Surrogate-model predictions

Q: What does estimated r²SCAN+rVV10 give for the Ir3Si (101) (I4/mcm)/pentatungsten trisilicide (101) (I4/mcm) interface?
A: The interface separation energy is 4.89 J/m2.

Q: What does estimated r²SCAN+rVV10 give for Pbam Ru5Si3(110) on Pm-3m ThRh3(110)?
A: The interface separation energy is 4.93 J/m2.

Task: estimate the estimated r²SCAN+rVV10 result for the aluminum (111) (Fm-3m)/rubidium oxide (100) (Fm-3m) interface (remark: this method failed a lab check: work of separation).
Answer: interface separation energy 0.38 J/m2

Q: What does estimated r²SCAN+rVV10 give for the TaNi3 (001) (Pmmn)/Mo3Ga (110) (Pm-3n) interface?
A: The interface separation energy is 4.48 J/m2.

Task: estimate the estimated r²SCAN+rVV10 result for palladium (111)/TaN-terminated ε-Fe2N-type ditantalum nitride (11−21) (remark: this method has passed no lab check, and failed one on pairs that react).
Answer: work of interfacial separation per unit area 4.6 J/m2

Q: What does estimated r²SCAN+rVV10 give for the Ge2ON2 (100) (Cmc21)/rubidium selenide (110) (Fm-3m) interface?
A: The interface separation energy is 1.37 J/m2.

Q: What does estimated r²SCAN+rVV10 give for the TiRu (100) (Pm-3m)/cobalt monosilicide (100) (P213) interface?
A: The interface separation energy is 4.57 J/m2.

Task: estimate the estimated r²SCAN+rVV10 result for the CuAu3 (100) (Pm-3m)/cadmium tin arsenide (100) (I-42d) interface (remark: this method failed a lab check: work of separation).
Answer: interface separation energy 1.66 J/m2

Task: estimate the estimated r²SCAN+rVV10 result for Ce(001) on MoN-ended MoN(11−20) (δ-MoN structure) (remark: this method has passed no lab check, and failed one on pairs that react).
Answer: work of interfacial separation per unit area 3.59 J/m2

Q: What does estimated r²SCAN+rVV10 give for Cmcm CaAg(010) on P6/mmm SrPd5(0001)?
A: The interface separation energy is 3.08 J/m2.

Task: estimate the estimated r²SCAN+rVV10 result for the Cu3Au (110) (Pm-3m)/dititanium carbide (110) (Fd-3m) interface.
Answer: interface separation energy 4.19 J/m2

Task: estimate the estimated r²SCAN+rVV10 result for the hafnium diboride (0001) (P6/mmm)/potassium (100) (Im-3m) interface.
Answer: interface separation energy 1.19 J/m2

Task: estimate the estimated r²SCAN+rVV10 result for P63/mmc RhTe(10-10) on R-3m Ti5Al2C3(0001).
Answer: interface separation energy 3.39 J/m2

Task: estimate the estimated r²SCAN+rVV10 result for P-1 In4Sn3O12(001) on P-3m1 La2O3(01-11).
Answer: interface separation energy 1.44 J/m2

Q: What does estimated r²SCAN+rVV10 give for the Ti3Se4 (10-10) (P63/m)/Li2CeP2 (0001) (P-3m1) interface (remark: this method failed a lab check: work of separation)?
A: The interface separation energy is 1 J/m2.

Q: What does estimated r²SCAN+rVV10 give for the BaMg2P2 (0001) (P-3m1)/germanium monosulfide (001) (Pnma) interface?
A: The interface separation energy is 0.44 J/m2.

Task: estimate the estimated r²SCAN+rVV10 result for Pm-3m YB6(110) on Pa-3 PtAs2(100) (remark: this method failed a lab check: work of separation).
Answer: interface separation energy 2.06 J/m2

Q: What does estimated r²SCAN+rVV10 give for the niobium nitride (10-10) (P-6m2)/cobalt disilicide (111) (Fm-3m) interface?
A: The interface separation energy is 1.94 J/m2.

Task: estimate the estimated r²SCAN+rVV10 result for Fd-3m LaRu2(100) on Fd-3m NdPt2(110).
Answer: interface separation energy 3.53 J/m2

Task: estimate the estimated r²SCAN+rVV10 result for P-4m2 AlInP2(100) [zincblende (110)] on R3m MoS2(0001).
Answer: interface separation energy 0.28 J/m2

Task: estimate the estimated r²SCAN+rVV10 result for palladium (111)/Ti-terminated 211 MAX-type Ti2SC (0001) (remark: this method has passed no lab check, and failed one on pairs that react).
Answer: work of interfacial separation per unit area 5.46 J/m2

Q: What does estimated r²SCAN+rVV10 give for the Zr2InN (0001) (P63/mmc)/calcium selenide (100) (Fm-3m) interface (remark: this method failed a lab check: work of separation)?
A: The interface separation energy is 1.14 J/m2.

Task: estimate the estimated r²SCAN+rVV10 result for R-3c Cr2O3(01-12) on C2/c SnNb2O6(100).
Answer: interface separation energy 0.82 J/m2

Q: What does estimated r²SCAN+rVV10 give for P6/mmm YGa2(10-11) on I4/mmm Hf3Te2(001)?
A: The interface separation energy is 0.65 J/m2.